We used a machine-learned model to estimate what the named method would give for every value below; these are not calculations or measurements. Some random noise has been added.

The defect-defect binding energy for S on the O sublattice immediately neighbouring the Sc-on-Hf substitution in monoclinic HfO2 (remark: all defects neutral), according to surrogate HSE06, is about 1.5 eV.
Surrogate r2SCAN | an interstitial Co atom at the boundary between Ge(111) and a film of ScPd3 (remark: an idealized interface) | best-site segregation energy | about -2.09 eV
Next is a layer of Rh(001) on a substrate of TiO2(110) (rutile structure) with B impurities at 6.5e14 cm⁻² sandwiched between them (remark: this method failed a lab check: a work of adhesion's change between two substrates), where surrogate r2SCAN+rVV10 puts the work of separation at about 1.4 J/m2.
For a substitutional Sb atom at the plane of contact between Mg (hcp) and Ge(001) (remark: an idealized interface), the dopant segregation energy (positive if the dopant prefers the semiconductor interior to every interface site) expected from surrogate r2SCAN is -1.3 eV.
In the surrogate HSE06 description of interstitial B immediately neighbouring Sr substituting for In in In0.5Ga0.5As, with In and Ga in alternate (001) planes (the real alloy is mostly random) (remark: all defects neutral), the binding energy is 1.2 eV.
With exchange and correlation described by surrogate r2SCAN, the segregation energy per atom (most stable interface position minus a position inside the semiconductor) for substitutional C on the Si site at the interface that Si(001) forms with NbC (remark: an idealized interface) is about -0.16 eV.
Going by surrogate HSE06, the complex binding energy (sum of the two neutral formation energies minus that of the neutral pair) for an extra Co atom between lattice sites with the Bi-on-Ga substitution as its nearest neighbour in crystalline InGaZnO4, with Ga and Zn ordered in rows should be 0.4 eV.
The surrogate r2SCAN value of the segregation energy for Al occupying one Si site placed at the Y (hcp)-on-Si(110) interface (remark: an idealized interface) is -0.5 eV.
